Estimates, from a fitted model

For each compound: ML-estimated fusion temperature [kelvins]; ML-estimated volume per atom V₀ [Å³ per atom]; ML-estimated highest zone-centre phonon frequency [meV]; ML-estimated bulk modulus B [GPa]; ML-estimated thermal conductivity [W/(cm K)]
MgCdGeS4: 1222, 22.6, 51.6, 47, 0.015
zirconium monogermanide (ZrGe): 2258, 18.64, 32.8, 130, 0.16
elemental fluorine (F): 78.0, 15.15, 137, 4.0, 0.023
C7H5F8O2Bi (space group P-1): 452, 11.82, 356, 13, 0.012
ScRbF4: 1238, 16.25, 65.0, 49, 0.025
Mn6Ta4Er2O19: 1817, 11.95, 100, 150, 0.019
Er2Gd3Cl15: 921, 26.0, 35.7, 32, 0.012
CrEu2Br7: 878, 30.5, 28.3, 20, 0.0079